C₁₀H₉ClN₂O₄ in C2/c | ML-r2SCAN+rVV10 | rigidity modulus: 6.2 GPa
P₃SSc₈Te₄ in R3̄m | ML-DFT (r2SCAN) | rigidity modulus: 55 GPa
PrTl₃ in Pm3̄m | ML-DFT (r2SCAN) | rigidity modulus: 20.9 GPa
CeO₈Te₃ in Ia3̄ | ML-DFT (r2SCAN) | rigidity modulus: 30.9 GPa
Cs3Hf2ZrCu2AgS9 in P21/m | ML-r2SCAN+rVV10 | rigidity modulus: 24.7 GPa
In₃O₁₄ScV₄ in R3̄m | ML-r2SCAN+U | rigidity modulus: 95 GPa
C6H4CuN6O2 in P21/m | ML-DFT (r2SCAN) | rigidity modulus: 9.3 GPa
AlTl2GaO4 in R32 | ML-DFT (r2SCAN) | rigidity modulus: 25.2 GPa
Ba₅F₃₆Fr₂GeLi₅Tl₅Zn₆ in Cm | ML-DFT (r2SCAN) | rigidity modulus: 24.4 GPa
Pd₄Rh₁₄Si₇Te in Pmmm | ML-DFT (r2SCAN) | rigidity modulus: 77 GPa
AuBa₂Pd in Fm3̄m | ML-DFT (r2SCAN) | rigidity modulus: 14.9 GPa
CuMg₂Mo₃O₁₂ in I4₁md | ML-r2SCAN+U | rigidity modulus: 34.5 GPa
Ho₆O₆Se₂SiSnTe₃ in P1̄ | ML-DFT (r2SCAN) | rigidity modulus: 33.1 GPa
Cu₃V₄W in I4/mcm | ML-DFT (r2SCAN) | rigidity modulus: 73 GPa
O₆Tl₃Y in Ia3̄ | ML-DFT (r2SCAN) | rigidity modulus: 37.1 GPa
CsNa3Ba8O10 in P-3m1 | ML-r2SCAN+rVV10 | rigidity modulus: 29.4 GPa
Ge₄W₃ in Pbam | ML-DFT (LDA) | rigidity modulus: 127 GPa
AsPZn in Cc | ML-DFT (r2SCAN) | rigidity modulus: 42.5 GPa
C₅Ga₄Sb₂₀Si₆ in Pbam | ML-DFT (r2SCAN) | rigidity modulus: 29.4 GPa
ordered Rb₀.₅Na₀.₅MgAs in P4mm | ML-r2SCAN+rVV10 | rigidity modulus: 19.7 GPa
AsBiSc₂ in R3̄m | ML-r2SCAN+rVV10 | rigidity modulus: 45.5 GPa
As₂Rh₅Y in Immm | ML-DFT (r2SCAN) | rigidity modulus: 68 GPa
Br₃F₄LiNb₃Sb in P3m1 | ML-r2SCAN+rVV10 | rigidity modulus: 17.4 GPa
F₄NV₄W in C2/m | ML-DFT (r2SCAN) | rigidity modulus: 41.3 GPa
InMg₇P₁₆Pd₄₀Zn₈ in Pmma | ML-DFT (r2SCAN) | rigidity modulus: 43.9 GPa
AgScTe2 in P-3m1 | ML-r2SCAN+rVV10 | rigidity modulus: 22.3 GPa
Ge₂Pd₃Se₂ in C2/m | ML-DFT (r2SCAN) | rigidity modulus: 21.5 GPa
CsK₂Nb₂O₈Sc in P3̄ | ML-DFT (r2SCAN) | rigidity modulus: 26.1 GPa
Nb2Pb2C in P-3m1 | ML-DFT (r2SCAN) | rigidity modulus: 32.0 GPa
Al₂Sn in P6̄2m | ML-DFT (r2SCAN) | rigidity modulus: 12.4 GPa
BaGa₂O₇Sb₂ in R32 | ML-DFT (r2SCAN) | rigidity modulus: 20.6 GPa
Al₄Rh₅Zn in P3m1 | ML-DFT (r2SCAN) | rigidity modulus: 109 GPa